Properties predicted by machine learning for possibly hypothetical materials

With ML-DFT (r2SCAN), we obtain for rhombohedral Nb$_{6}$Cr$_{7}$ in #166 a bulk elastic modulus of 190 GPa.